Approximate values: calculated results with some random noise added.

The segregation energy ΔE_seg vs. bulk obtained with approximate r2SCAN (VASP, relaxed) for Ga substituting for Ge in plane 1 at the interface of amorphous Ti0.33(Si,Ge)0.67 on Si0.5Ge0.5 (site 4, with 2 Ti, 1 Ge and 2 Si neighbors, sample 4) is -0.4 eV.
Applied to N on O's site next to N on O's site in HfSiO4 (I41/amd), approximate HSE gives the E_b for neutral defects (> 0 is attractive) as 1.37 eV.
In this work, the separation work for Ni(001) on Pb-ended PbTiO3(100) (tetragonal perovskite structure) (remark: this method failed a lab check: a work of adhesion's change between two substrates) at the approximate r2SCAN+rVV10 level is 1.53 J/m2.
For a system consisting of Cu_i migration in hexagonal lanthanum oxide (q = +2, unpaired electrons: 1) (remark: The lowest form's or the saddle's largest moves, in the smaller cell and then in HSE06, add up to over 0.8 Å, so HSE06's value is less sure), the approximate r²SCAN upper limit of the migration energy for three-dimensional diffusion is 1.4 eV.
